* AlGa₃In (C2/m): ML-r2SCAN modulus of rigidity 13.5 GPa
* Ca₀.₈₂B₀.₀₉C₀.₀₉ metallic glass: ML-r2SCAN (remark: a learned potential made the glass) energy of formation ΔE_f -0.01 eV atom⁻¹